Machine-learning estimates, not calculations

When a trigonal Ti2O(10-10)/β-Ta2N(10-10) stack is calculated with estimated r2SCAN+rVV10, the work of separation is 4.6 J/m².

We ran estimated r2SCAN+rVV10 on a rutile IrO2(100)/cubic Ir(110) stack and found that its work of separation is 3.26 J/m².

We ran estimated r2SCAN+rVV10 on Na(110) on VB(101) (CrB structure) (remark: this method has passed no lab check, and failed one on pairs that react) and found that its work of separation is 1.37 J/m².

We ran estimated r2SCAN+rVV10 on a hexagonal Ru(0001)/monoclinic NbSb2(10-1) stack and found that its work of separation is 2.67 J/m².

When a cubic Cs2TeBr6(111)/trigonal CaZn2P2(0001) stack is calculated with estimated r2SCAN+rVV10, the work of separation is 0.37 J/m².

We ran estimated r2SCAN+rVV10 on a cubic CdSe(100)/tetragonal Si3Ge(110) [diamond structure (100)] stack and found that its work of separation is 1.41 J/m².

We ran estimated r2SCAN+rVV10 on a tetragonal WB(001)/hcp Os(10-11) stack and found that its work of separation is 5.86 J/m².

We ran estimated r2SCAN+rVV10 on a tetragonal CoPt(001)/tetragonal CrO2(101) stack and found that its work of separation is 3.13 J/m².

We ran estimated r2SCAN+rVV10 on a β-Mo2N(101)/antiperovskite Ti3AlN(110) stack and found that its work of separation is 5.05 J/m².

When a hexagonal LaZn5(10-10)/α-Ti3SiC2(0001) stack is calculated with estimated r2SCAN+rVV10, the work of separation is 3.47 J/m².

We ran estimated r2SCAN+rVV10 on an orthorhombic VB(111)/rhombohedral Y2C(10-14) stack and found that its work of separation is 2.7 J/m².

We ran estimated r2SCAN+rVV10 on a CrB-type NiB(110)/cubic NbC(100) stack and found that its work of separation is 2.43 J/m².